Machine-learning estimates, not calculations

With estimated HSE06, we obtain for the B_Hf-Lu_Hf complex in monoclinic HfO2 (remark: shallow levels aren't counted) a ε(+1/0) measured down from the conduction band edge of 5.13 eV.